Surrogate-model predictions

β-N4Si3, C_N-Li_i by ML-hybrid DFT (HSE06) -> E_b (energy cost of separating the pair) for Fermi level at the valence band maximum -0.67 eV